Please note that all values here are machine-learned estimates of the indicated method's results, not actual calculations or measurements. Some random noise has been added.

Within the ML-DFT-HSE06 approximation, the complex binding energy (positive = bound) for neutral defects for a pair made of an arsenic-on-silicon substitution and a boron interstitial in zinc-blende Si0.5Ge0.5 (chemically ordered alloy) takes the value 1.0 eV.
In ML-DFT-HSE06, the E_bind (positive means attraction) for neutral pair from neutral constituents associated with the Liᵢ-Li_Si associate in zinc-blende Si₀.₅Ge₀.₅ (alloy in an ordered configuration) is 1.68 eV.
The ML-DFT-HSE06 functional places the capture energy (drop in energy on adding one neutral interstitial to the neutral cluster) for an interstitial Zr atom bound to the vacancy-dopant cluster Zn4V in diamond-cubic Ge (Fd-3m) at 2.3 eV.
The binding energy (positive if they attract) (between neutral defects) that ML-DFT-HSE06 assigns to the Y_{Si}–Nb_{i} complex in zinc-blende SiGe (F-43m, chemically ordered alloy) is 1.9 eV.
We consider a defect pair of interstitial Fe and a substitutional Se atom in diamond-cubic germanium, for which the ML-DFT-HSE06 binding energy Eb (positive means attraction) for neutral pair from neutral constituents is 1.6 eV.
With ML-DFT-HSE06, the binding energy (positive if they attract) (between neutral defects) for the Au(i)-Pd(Si) associate in zinc blende SiGe (ordered alloy phase) is 1.26 eV.
For the vacancy-dopant cluster Ga2PV in germanium, the cluster binding energy (isolated neutral vacancy and dopants minus the neutral cluster) at the ML-DFT-HSE06 level of theory is about 2.3 eV.
For the binding energy (positive = bound) for neutral defects of interstitial O paired with a vanadium substitutional on Ge in zinc-blende Si$_{0.5}$Ge$_{0.5}$ (F$\bar{4}$3m, no. 216, long-range-ordered alloy), ML-DFT-HSE06 yields about 2.0 eV.
Evaluating the complex binding energy for neutral defects (energy released on pairing) for La on Si's site next to Ta on Si's site in diamond cubic Si (Fd-3m) with ML-DFT-HSE06 gives about 3.69 eV.
Density functional theory with ML-DFT-HSE06 puts the neutral-interstitial binding energy for a single Co interstitial added to a cluster of two Be substituted next to a vacancy in Si at about 2.4 eV.
Checked the ML-DFT-HSE06 total binding energy (energy released on assembling the neutral cluster from isolated neutral defects) for a vacancy decorated with one Sn and three B on adjacent substitutional sites in elemental silicon (Si) and got 2.99 eV.
With exchange and correlation described by ML-DFT-HSE06, the attachment energy (one extra neutral interstitial joining a neutral cluster, positive if bound) for one Cl atom in an interstitial position attached to a vacancy with three As on neighbouring lattice sites in Ge (germanium) is about 2.73 eV.
Result for one Hf atom in an interstitial position held at a vacant site bordered by two Mg in substitutional positions in diamond cubic Si (Fd-3m) (remark: all defects neutral), ML-DFT-HSE06 level, binding energy of the added interstitial: 2.2 eV.
In the ML-DFT-HSE06 description of a cluster of two C and two Bi substituted next to a vacancy in diamond-cubic Ge (Fd-3m), the total neutral-cluster binding energy is 3.6 eV.
The ML-DFT-HSE06 number for the binding energy (positive if they attract) (between neutral defects) of the Al interstitial next to the C interstitial (Al_i–C_i) in zincblende Si0.5Ge0.5 (chemically ordered alloy) is 1.9 eV.
The ML-DFT-HSE06 result for the E_bind for neutral defects (positive = bound) of the Pd–Zn complex (Pd_Si–Zn_Si) in zinc blende Si0.5Ge0.5 (chemically ordered alloy) is 0.5 eV.
Here the interstitial trapping energy (energy before capture minus energy after, neutral charge states throughout) for diamond-cubic germanium containing O at an interstitial site attached to the C2V complex is given by ML-DFT-HSE06 as 2.1 eV.
